These calculated values have been blurred a little, so none is exact.

Using approximate r2SCAN meta-GGA, we find that the change in the band discontinuities ΔEv and ΔEc (Al0.5Ga0.5As minus GaAs) for scandium sitting on aluminum or gallium sites where the Al0.5Ga0.5As layer meets the underlying GaAs(001) (0.78×10¹⁴ atoms/cm²) is about 0.01 eV.
The change in the band discontinuities ΔEv and ΔEc (In0.5Al0.5P minus In0.5Ga0.5P) that approximate r2SCAN meta-GGA assigns to substitutional Sc on the Al, Ga or In site at the In0.5Al0.5P/In0.5Ga0.5P(001) heterointerface (0.78×10¹⁴ atoms/cm²) is about 0.03 eV.
The change in the band discontinuities ΔEv and ΔEc (Al0.25Ga0.75As minus GaAs) that approximate HSE06 hybrid DFT assigns to Sb in place of As at the interface of Al0.25Ga0.75As on GaAs(001) (1.56×10¹⁴ per cm²) is 0.00 eV.
The change in the band discontinuities ΔEv and ΔEc (In0.5Al0.5P minus In0.5Ga0.5P) that approximate HSE06 hybrid DFT assigns to As_P at the In0.5Al0.5P/In0.5Ga0.5P(001) interface (1.55×10¹⁴ atoms/cm²) is about 0.00 eV.
Going by approximate r2SCAN meta-GGA, the band offset shift (Si − Si0.75Ge0.25) for lead occupying germanium or silicon sites at the interface of silicon grown on (001)-oriented Si0.75Ge0.25 (1.66×10¹⁴ atoms/cm²) (remark: the alloy is an ordered stand-in) should be about 0.02 eV.
What does approximate r2SCAN meta-GGA give for the band offset shift (Si0.5Ge0.5 − Ge) of substitutional Sn on Ge or Si sites at the Si0.5Ge0.5/Ge(001) interface (0.78×10¹⁴ atoms/cm²) (remark: the alloy is an ordered stand-in)? 0.0 eV.
The short answer is that the approximate r2SCAN meta-GGA change in the band discontinuities ΔEv and ΔEc (In0.5Ga0.5P minus GaAs) for nitrogen sitting on arsenic or phosphorus sites where the In0.5Ga0.5P layer meets the underlying GaAs(001) (0.78×10¹⁴ atoms/cm²) is -0.01 eV.
In the approximate r2SCAN meta-GGA description of the Si0.75Ge0.25/Si(001) interface containing O interstitials (1.69×10¹⁴ atoms/cm²) (remark: the alloy is an ordered stand-in; a nearly equal site gives another shift), the band offset shift (Si0.75Ge0.25 − Si) is 0.07 eV.
The approximate r2SCAN meta-GGA prediction for the change in the band discontinuities ΔEv and ΔEc (Al0.25Ga0.75N minus GaN) of boron sitting on aluminum or gallium sites where the Al0.25Ga0.75N layer meets the underlying GaN(0001) (2.85×10¹⁴ atoms/cm²) is 0.0 eV.
For the band offset shift (Ge − Si0.25Ge0.75) of the O interstitial at the interface between the Ge layer and the underlying Si0.25Ge0.75(001) (1.59×10¹⁴ atoms/cm²) (remark: the alloy is an ordered stand-in), approximate HSE06 hybrid DFT yields -0.07 eV.
With approximate r2SCAN meta-GGA, the band offset shift (Si0.75Ge0.25 − Si) for substitutional Pb on Ge or Si sites at the Si0.75Ge0.25/Si(001) interface (0.84×10¹⁴ atoms/cm²) (remark: the alloy is an ordered stand-in) is about 0.01 eV.
The entry for GaP on Si(001) with C incorporated on Si sites at the interface (1.69×10¹⁴ atoms/cm²) records the approximate HSE06 hybrid DFT band offset shift (GaP − Si) as about 0.0 eV.
The approximate r2SCAN meta-GGA prediction for the impurity-induced band-offset change (Ge minus Si) of O in an interfacial interstitial site of the Ge-on-Si(110) heterostructure (0.8×10¹⁴ atoms/cm²) is about -0.01 eV.
